crystal & symmetry & system & functional & IP [eV] \\
\hline
Cu2 S3 Si1 (110) surface & P4$_2$/mnm, No. 136 & from the bulk band edges & ML-hybrid DFT (HSE06) & 5.8 \\